Estimates from a network trained on simulations for materials that may not exist:

According to ML-r2SCAN+rVV10, Li$_{2}$CdF$_{4}$ (space group P4$_{1}$22, #91) (temperature: 300) has a mean lattice thermal conductivity with one isotope of each element at 300 K by the Boltzmann equation in r2SCAN of 2.41 W/(m K). At the ML model of the study of a defect (r2SCAN+rVV10, against HSE06's band edges) level, Li$_\text{Hg}$ in ordered Mg$_{0.75}$Hg$_{0.25}$Se (space group P-43m, #215) (remark: further charges may be stable) shows a defect's formation energy in mid-gap, under the growth that favours it of 0.45 eV. At the ML-r2SCAN with hybrid band edges level, an amorphous Si$_{0.6}$Al$_{0.4}$O$_{1.8}$/Ge stack (remark: a learned potential made the glass; this method failed a lab check) shows an electron barrier of 4.12 eV. According to ML-r²SCAN, VMn2 (space group P63/mmc) has an estimated band gap of 0.00 eV. According to ML-r²SCAN, La$_{3}$Al$_{7}$Cu$_{3}$P$_{3}$Au$_{3}$ (space group P-42m, #111) has a formation energy of -0.75 eV per atom. According to ML-HSE, amorphous As$_{21}$Sb$_{18}$Te$_{53}$Se$_{8}$ (remark: a learned potential made the glass) has an estimated gap without tail states of 1.30 eV. According to ML-r²SCAN, a (311)-oriented surface of Ir$_{2}$Ag$_{5}$Sn$_{4}$Sb$_{4}$ (space group Cm, #8) has an adsorption energy of OOH by r2SCAN of 3.35 eV. At the ML-HSE level, ZnGaAlTeSe$_{3}$ (space group P1, #1) shows an electronic permittivity of 6.50. At the ML-HSE level, CdInSbTe (space group P-62m, #189) shows an estimated band gap of 0.68 eV. According to ML-r2SCAN+rVV10 with HSE06 band edges, single-layer HfSe$_{2}$ contacted by Y (10-10) (remark: this method failed a lab check) has an electron barrier of 0.24 eV. At the ML-r²SCAN level, a dilute Ag solute in Pd (space group Fm-3m) shows a heat of solution from its element of -0.01 eV. According to ML-r2SCAN+rVV10, BeZnTeS (space group P3m1, #156) has an estimated band gap of 2.06 eV. At the ML model of a dielectric-dependent hybrid+SOC level, the Y$_{x}$Bi$_{1-x}$ScO$_{3}$ (x = 0.5)–Ba$_{x}$Sr$_{1-x}$ZrO$_{3}$ (x = 0.5) heterointerface, strained to SrHf$_{0.75}$Ti$_{0.25}$O$_{3}$ (001) (remark: this method failed a lab check) shows a hole barrier from the first layer into the second of 1.30 eV. At the ML-r2SCAN with HSE06 band edges level, a TiPt$_{3}$/GaP (001) stack (remark: this method failed a lab check) shows an electron barrier of 1.18 eV. At the ML-r²SCAN level, amorphous Ti$_{0.55}$Sr$_{0.45}$O$_{1.266}$N$_{0.189}$ (remark: a learned potential made the glass) shows a static dielectric constant of 17.3. According to ML-r2SCAN+U, averaged at 300 K, Na$_{6}$Mn$_{3}$Ni$_{2}$Hg$_{2}$P$_{15}$O$_{51}$ (space group P23, #195) has a mean hole mass of 25.2 mₑ.